Estimated by a model fitted to DFT

crystal; theory; remark; interfacial work of separation [J m⁻²]
cubic Nb3Sn (110)/cubic VH2 (111) interface; ML-r2SCAN+rVV10; -; 3.3
tetragonal WSi2 (001)/tetragonal FePt (101) interface; ML-r2SCAN+rVV10; -; 3.8
tetragonal ZrSiSe (001)/cubic Mg3NF3 (100) interface; ML-r2SCAN+rVV10; this method failed a lab check: work of separation; 0.4
413 MAX phase AlTi4N3 (0001)/orthorhombic AlGaN2 (100) [wurtzite (11-20)] interface; ML-r2SCAN+rVV10; this method failed a lab check: work of separation; 3.6